Surrogate-model predictions for real and hypothetical materials (not first-principles results)

Calculations on Ru₂PdGe (Fm3̄m, #225) with ML-DFT (r2SCAN) yield an ε2 at 633 nm of 27.

Calculations on LaZr₄Ge₃Ir₄ (P4₂/m, #84) with ML-DFT (r2SCAN) yield an ε2 at 633 nm of 19.